Estimated by a model fitted to DFT

ML-predicted r²SCAN+rVV10 gives Be(0001)/HfSiO$_4$(100) (remark: this method failed a lab check: a work of adhesion's change between two substrates) a work of separation of 0.7 J/m². ML-predicted r²SCAN+rVV10 gives a film of WC-type MoP(10$\bar{1}$0) on cubic TiW(111) [bcc (111)] a work of separation of 4.2 J/m². ML-predicted r²SCAN+rVV10 predicts that a film of tetragonal FePt(001) on fcc Pt(111) has a work of separation of 5.2 J/m². ML-predicted r²SCAN+rVV10 gives a film of cubic TbHg(100) on tetragonal CuGaS$_2$(101) (remark: this method failed a lab check: work of separation) a work of separation of 2.9 J/m². ML-predicted r²SCAN+rVV10 predicts that a film of orthorhombic FeAl$_3$Si$_2$(110) on monoclinic TiO(001) has a work of separation of 2.3 J/m². ML-predicted r²SCAN+rVV10 gives a film of monoclinic BaBiO$_3$(10$\bar{1}$) on half-Heusler LiZnN(110) a work of separation of 2 J/m². ML-predicted r²SCAN+rVV10 gives a film of orthorhombic Cu$_2$GeTe$_3$(101) on orthorhombic IrSi(010) a work of separation of 1.8 J/m². ML-predicted r²SCAN+rVV10 gives Pnma MoO3(100) on R-3m KTbS2(10-14) a work of separation of 0.4 J/m². ML-predicted r²SCAN+rVV10 predicts that a film of hexagonal HfB$_2$(0001) on tetragonal PtS(110) (remark: this method failed a lab check: work of separation) has a work of separation of 4.1 J/m². ML-predicted r²SCAN+rVV10 predicts that a film of tetragonal SnO(001) on trigonal Sm$_2$O$_2$S(01$\bar{1}$1) has a work of separation of 0.4 J/m². ML-predicted r²SCAN+rVV10 predicts that a film of hexagonal Hf$_2$S(0001) on tetragonal V$_3$B$_2$(100) has a work of separation of 4.6 J/m². ML-predicted r²SCAN+rVV10 predicts that a film of hexagonal WN(10$\bar{1}$0) on orthorhombic YCuS$_2$(100) (remark: this method failed a lab check: work of separation) has a work of separation of 0.4 J/m². ML-predicted r²SCAN+rVV10 predicts that a film of orthorhombic ZrSi(111) on monoclinic CuAl(10$\bar{1}$) has a work of separation of 2.5 J/m². ML-predicted r²SCAN+rVV10 gives Tl(0001)/corundum-type In$_2$O$_3$(01$\bar{1}$2) (remark: this method failed a lab check: a work of adhesion's change between two substrates) a work of separation of 0.9 J/m². ML-predicted r²SCAN+rVV10 gives a film of MoSi2-type TaNi$_2$(110) on CrB-type TaB(010) a work of separation of 5.5 J/m². ML-predicted r²SCAN+rVV10 gives a film of bcc V(110) on cubic ZrB$_{12}$(110) a work of separation of 5.9 J/m². ML-predicted r²SCAN+rVV10 predicts that a film of cubic YIr$_2$(110) on D88 Ti$_5$Si$_3$(10$\bar{1}$1) has a work of separation of 4.9 J/m². ML-predicted r²SCAN+rVV10 predicts that a film of hexagonal BaAg$_5$(11$\bar{2}$1) on hexagonal Mg(10$\bar{1}$0) has a work of separation of 1.5 J/m². ML-predicted r²SCAN+rVV10 predicts that CuZn(110)/RuSi(110) (remark: this method has passed no lab check, and failed one on pairs that react) has a work of separation of 3 J/m². ML-predicted r²SCAN+rVV10 predicts that a film of monoclinic In$_2$Ge$_2$O$_7$(010) on cubic SrO(100) has a work of separation of 1.3 J/m². ML-predicted r²SCAN+rVV10 gives Ba(110)/Mg-terminated KMgF$_3$(001) (remark: this method failed a lab check: a work of adhesion's change between two substrates) a work of separation of 0.5 J/m². ML-predicted r²SCAN+rVV10 predicts that a film of cubic LaNi$_2$(100) on orthorhombic antiperovskite Sr$_3$SiO(010) (remark: this method failed a lab check: work of separation) has a work of separation of 1.8 J/m². ML-predicted r²SCAN+rVV10 predicts that I4mm Pb2ZrTiO6(110) [perovskite (100)] on Fm-3m NaCl(110) has a work of separation of 0.8 J/m². ML-predicted r²SCAN+rVV10 gives a film of orthorhombic TiSi(001) on orthorhombic NiGe(001) a work of separation of 2.4 J/m². ML-predicted r²SCAN+rVV10 gives Fm-3m YH2(111) on Fm-3m NbC(100) a work of separation of 2.1 J/m². ML-predicted r²SCAN+rVV10 gives Ir(111)/YVO$_4$(110) (remark: this method failed a lab check: a work of adhesion's change between two substrates) a work of separation of 1 J/m². ML-predicted r²SCAN+rVV10 gives C2/m Ni3Sn4(001) on Fm-3m LiI(100) (remark: this method failed a lab check: work of separation) a work of separation of 0.4 J/m². ML-predicted r²SCAN+rVV10 predicts that a film of cubic SrHg(100) on hexagonal Co(10$\bar{1}$1) has a work of separation of 2.3 J/m². ML-predicted r²SCAN+rVV10 predicts that a film of TiSi$_2$(021) [Cmcm] on chalcopyrite CuBS$_2$(101) (remark: this method failed a lab check: work of separation) has a work of separation of 1.6 J/m². ML-predicted r²SCAN+rVV10 predicts that a film of A15 Nb$_3$Te(110) on cubic Cs$_2$SnCl$_6$(100) (remark: this method failed a lab check: work of separation) has a work of separation of 0.6 J/m². ML-predicted r²SCAN+rVV10 gives a film of trigonal SnS$_2$(0001) on SiO$_2$(101) [P4$_1$2$_1$2] a work of separation of 0.9 J/m². ML-predicted r²SCAN+rVV10 gives a film of rhombohedral KLaS$_2$(10$\bar{1}$4) on orthorhombic AlO$_2$H(100) a work of separation of 0.6 J/m².